Surrogate-model predictions

We ran ML-HSE06 on the nearest-neighbour configuration of the F interstitial and one P atom in place of a host O atom in monoclinic HfO2 (remark: shallow levels aren't counted) and found that its (+4/+2) level measured from the valence band maximum is 2.13 eV.
We ran ML-predicted r2SCAN on In_C + V_C complex in charge state -2 in 3C-SiC and found that its migration barrier is 5.16 eV.
When interstitial vanadium diffusion in gallium monophosphide (charge state +1) is calculated with surrogate r²SCAN, the migration barrier is 1.06 eV.
We ran ML-estimated HSE06 on mobile interstitial H in charge state -1 in In0.5Ga0.5As, with In and Ga in alternate (001) planes (the real alloy is mostly random) and found that its diffusion barrier is 0.74 eV.
When the Ru_Ni-V_Ni pair in fcc Ni is calculated with ML-estimated r2SCAN, the kinetic barrier to long-range diffusion is 1.42 eV.
When a nearest-neighbor pair of S on the Ge site and Hf at a Ge site in germanium is calculated with estimated HSE06, the Fermi-level-dependent binding energy at the conduction band's bottom is 0.92 eV.
When the -1 state of the interstitial Cu atom in silicon is calculated with ML-predicted HSE06, the diffusion barrier is 0.49 eV.
When Si-site In with an adjacent Si vacancy in CoSi2 (space group Fm-3m) (fluorite-type) is calculated with estimated r2SCAN, the energy barrier for diffusion (excluding formation) is 2.27 eV.
We ran surrogate HSE06 on C on Si's site next to interstitial N in SiGe, ordered as zinc blende (the real alloy is random) (remark: shallow levels aren't counted) and found that its ε(+1/0) referenced to the valence band edge is 0.19 eV.
When a Sn atom occupying a Ga site paired with a Cr atom at an interstitial site in monoclinic Ga2O3 is calculated with ML-predicted HSE06, the binding energy (positive if they attract) (Fermi level at the host's own trapped hole's level) is -1.24 eV.
When Sc on Hf's site next to interstitial F in Hf0.5Zr0.5O2 in hafnia's polar orthorhombic form, with Hf and Zr in alternate (001) planes is calculated with ML-predicted HSE06, the binding energy when E_F lies at mid-gap is 0.03 eV.
When Al on In's site next to interstitial N in zinc-blende InP (space group F-43m) is calculated with ML-estimated HSE06, the complex binding energy, Al_In(0) + N_i(-1) → Al_In–N_i(-1) is 0.43 eV.
When C on O's site next to interstitial Li in α-Al2O3 is calculated with surrogate HSE06, the association energy for C_O(-2) + Li_i(+1) → C_O–Li_i(-1) is 1.87 eV.
We ran ML-estimated HSE06 on an As_N substitution paired with Zr at an Al site in wurtzite AlN (remark: shallow levels aren't counted) and found that its ε(+3/+2) measured down from the conduction band edge is 5.28 eV.
When interstitial Be next to interstitial O in β-Si3N4 is calculated with estimated HSE06 (remark: shallow levels aren't counted), the thermodynamic +1/0 level above the valence band is 0.89 eV.
We ran ML-HSE06 on the Nb_Si-S_O complex in α-quartz SiO2 and found that its fixed-charge binding energy for Nb_Si(+1) + S_O(+1) → Nb_Si–S_O(+2) is -0.46 eV.